Within ML-r2SCAN, Ta3Mo3C(0 1 0) [Cm] is found to have a WF of 4.3 eV.
Within ML-r2SCAN+rVV10, Sc2HfSn4Se9 [P-6] is found to have an enthalpy of formation of -1.1 eV per atom.